- Bi7V3O18 (P1): ML-DFT (r2SCAN) static dielectric constant 36
- Ag2NpO4 (C2/m): ML-hybrid DFT (HSE06) static dielectric constant 13
- Mg2BN2Br (C2/c, no. 15): ML-DFT (r2SCAN) static dielectric constant 9
- HgZnSi2As4 (I-4, no. 82): ML-HSEsol static dielectric constant 14
- CaB2S4 (Pbcn): ML-HSEsol static dielectric constant 8
- RbGdS2 (R-3m, no. 166): ML-r²SCAN+rVV10 and HSE06 static dielectric constant 11
- GeOSe (C2, no. 5): ML-DFT (r2SCAN) static dielectric constant 7
- Zn2CoAsO6 (C2/c, no. 15): ML-r²SCAN+U and HSE06 static dielectric constant 11
- SrScRhS4 (P21/c): ML-r²SCANh static dielectric constant 16
- indium oxybromide (InOBr) (Pmmn, no. 59): ML-r²SCAN+U+rVV10 and HSE06 static dielectric constant 8
- lanthanum fluoride (LaF3) (R-3c, no. 167): ML-r²SCAN+U and HSE06 static dielectric constant 13
- Li3PrSe3 (R-3, no. 148): ML-DFT (r2SCAN) static dielectric constant 11